Estimated by a model fitted to DFT

## zircon (ZrSiO₄), Ge_Zr–V_Zr
estimated HSE06 results
remark: shallow levels aren't counted
transition level above valence band (-2/-4): 2.09 eV

## β-Si3N4 (space group P63/m), Si on N's site next to Zn on Si's site
ML-estimated HSE06 results
remark: shallow levels aren't counted
transition level above valence band (-1/-3): 4.47 eV

## zinc-blende SiGe (space group F-43m), Pt on Ge's site next to interstitial F, an ordered alloy
surrogate HSE06 results
remark: shallow levels aren't counted
transition level above valence band (+1/-1): 0.36 eV

## rhombohedral LaAlO₃ (space group No. 167), Re_La–Zn_Al
ML-estimated HSE06 results
remark: shallow levels aren't counted
transition level above valence band (-2/-3): 5.21 eV

## wurtzite ZnO (space group P63mc), Be on Zn's site next to Ca on Zn's site
surrogate HSE06 results
remark: shallow levels aren't counted
transition level above valence band (+1/0): 0.27 eV

## Si, Fᵢ–Mnᵢ
surrogate HSE06 results
remark: shallow levels aren't counted
transition level above valence band (+1/0): 0.61 eV

## MgO, Ca_Mg–Cuᵢ
surrogate HSE06 results
remark: shallow levels aren't counted
transition level above valence band (+1/-1): 5.71 eV

## α-Al2O3 (space group R-3c), Re on Al's site next to S on O's site
ML-predicted HSE06 results
remark: shallow levels aren't counted
transition level above valence band (+2/+1): 3.02 eV

## HfO₂ (space group No. 29), Cuᵢ–Nᵢ
surrogate HSE06 results
remark: shallow levels aren't counted
transition level above valence band (+2/+1): 2.34 eV

## HfSiO₄ (space group No. 141), B_Si–Zr_Si
estimated HSE06 results
remark: shallow levels aren't counted
transition level above valence band (-1/-2): 6.97 eV

## 3C-SiC (space group F-43m), Sn on Si's site next to vanadium (V, which isn't a vacancy) on Si's site
ML-predicted HSE06 results
remark: shallow levels aren't counted
transition level above valence band (+1/0): 1.11 eV

## InGaZnO4 (space group P2/m), O on Zn's site next to P on In's site, an ordered alloy
estimated HSE06 results
remark: shallow levels aren't counted
transition level above valence band (+1/0): 2.31 eV